Machine-learning estimates.

Ag2ScSbSe4 (Imma) was studied in ML-DFT (r2SCAN), where its predicted bandgap energy equals 0.36 eV.

LaScMnCo₂Si₄ (R3m) was studied in ML-DFT (r2SCAN), where its E_form equals -0.62 eV per atom.

Within ML-r2SCAN+rVV10, CsAs₂S₃ (Imm2) is found to have an E_form of -0.57 eV per atom.

Within ML-DFT (r2SCAN), Ti3Be4Si3H12Os3Ru5 (P-1) is found to have an E_form of -0.32 eV per atom.

an amorphous SiO₂/HfO₂ gate stack with 50% Ca–50% Ga oxide dipole layer was studied in ML-DFT (r2SCAN) (remark: a learned potential made the glass; this method failed a lab check; the HfO2 is largely crystalline), where its ΔVth equals -0.456 V.

the Al₀.₈₇₅In₀.₁₂₅N/In₀.₀₆₂₅Al₀.₃₁₂₅Ga₀.₆₂₅N heterojunction grown on GaN(0001) was studied in ML-HSE06+SOC (remark: this method failed a lab check), where its electron barrier from In₀.₁₂₅Al₀.₈₇₅N into In₀.₀₆₂₅Al₀.₃₁₂₅Ga₀.₆₂₅N equals -0.48 eV.

Within ML-DFT (r2SCAN), Ag3BiO3 (Cmce) is found to have a clamped-ion dielectric permittivity ε(∞) of 6.46.

A neutral Se vacancy in GeSe (Fm-3m) (Se-rich) was studied in ML-r2SCAN+rVV10, where its formation energy E_f equals 2.15 eV.

NaYNbSiBO₈ (C2/c) was studied in ML-DFT (r2SCAN), where its static dielectric constant κ equals 13.0.

Zn₃OF₄ (Cc) was studied in ML-DFT (r2SCAN), where its E_form equals -2.28 eV per atom.

Within ML-DFT (r2SCAN), melt-quenched amorphous B₉N₃₇Ta₅₄ (remark: a learned potential made the glass) is found to have an E_form of -0.65 eV per atom.

TiB on CdTe(001) was studied in ML-r2SCAN with HSE06 band edges (remark: this method failed a lab check), where its electron injection barrier equals 0.43 eV.